Surrogate-model predictions for real and hypothetical materials (not first-principles results)

rhombohedral ordered Na0.5Li0.5Bi (R3m) by ML-r2SCAN meta-GGA → estimated E_gap 0.00 eV
orthorhombic CuIn5O3 (Cccm) by ML-r2SCAN meta-GGA → estimated E_gap 0.00 eV
tetragonal Ga3Cu12Si (P4/mmm) by ML-r2SCAN meta-GGA → estimated E_gap 0.00 eV
monoclinic Sr4CaPo3AsAu (Cm) by ML-r²SCAN+rVV10 → estimated E_gap 1.25 eV
CsAu9Ga16 (Pmm2) by ML-r²SCAN+rVV10 → estimated E_gap 0.00 eV
monoclinic Zn2Ag3Pd4 (C2/m) by ML-r2SCAN meta-GGA → estimated E_gap 0.00 eV
trigonal NbCrMnO6 (P312) by ML-r2SCAN meta-GGA → estimated E_gap 1.10 eV
triclinic V2Co4CdO12 (P1) by ML-r²SCAN+U → estimated E_gap 1.99 eV